ML-HSE06 predicts that Ta₂Co₂GaSb (I-42d, No. 122) has a refractive index n of 4.27.